Q: What does ML-r2SCAN+rVV10 give for Fm-3m Ar(100) on F-43m ZnSe(110) (remark: this method failed a lab check)?
A: The W_sep is 0.12 J/m2.

Task: estimate the ML-r2SCAN+rVV10 result for HfW2(100) [Fd-3m] on a GaSb(110) [F-43m] substrate (remark: this method failed a lab check).
Answer: W_sep 3.09 J/m2

Task: estimate the ML-r2SCAN+rVV10 result for Pm-3m RbAu(110) on P63mc ZnO(11-20) (remark: this method failed a lab check).
Answer: W_sep 0.80 J/m2

Task: estimate the ML-r2SCAN+rVV10 result for NbIr3(110) [Pm-3m] on an Au(111) [Fm-3m] substrate, coincidence cell 2 (remark: this method failed a lab check).
Answer: W_sep 3.46 J/m2

Q: What does ML-r2SCAN+rVV10 give for GaN(10-10) [P6_3mc] on an Ag2ZnSiO4(010) [Pc] substrate (remark: this method failed a lab check)?
A: The W_sep is 1.87 J/m2.

Q: What does ML-r2SCAN+rVV10 give for CuI(110) [F-43m] on a MgSe(100) [Fm-3m] substrate (remark: this method failed a lab check)?
A: The W_sep is 0.26 J/m2.

Task: estimate the ML-r2SCAN+rVV10 result for Cmcm CrB(010) on Pbam PbZrO3(001) (remark: this method failed a lab check).
Answer: W_sep 2.54 J/m2

Task: estimate the ML-r2SCAN+rVV10 result for SrPd2(110) [Fd-3m] on a TeO2(110) [P4_12_12] substrate, coincidence cell 2 (remark: this method failed a lab check).
Answer: W_sep 2.38 J/m2

Task: estimate the ML-r2SCAN+rVV10 result for MoS2(0001) [R3m] on a Ta(100) [Im-3m] substrate (remark: this method failed a lab check).
Answer: W_sep 2.21 J/m2

Q: What does ML-r2SCAN+rVV10 give for RhSi(100) [P2_13] on a ZnSe(110) [F-43m] substrate (remark: this method failed a lab check)?
A: The W_sep is 0.75 J/m2.

Task: estimate the ML-r2SCAN+rVV10 result for FeNi3(100) [Pm-3m] on a Pd3P2S8(0001) [P-3m1] substrate (remark: this method failed a lab check).
Answer: W_sep 2.04 J/m2

Task: estimate the ML-r2SCAN+rVV10 result for Fm-3m NiSi2(110) on P6422 TaSi2(0001) (remark: this method failed a lab check).
Answer: W_sep 3.18 J/m2